CaLa₂OSn (space group #123)
functional: ML-r2SCAN+rVV10
interband contribution to ε2 at 5 eV: 6.56

H₄La₂Pd (space group #62)
functional: ML-HSE06 hybrid DFT
electronic zero-frequency reflectivity R(0): 0.260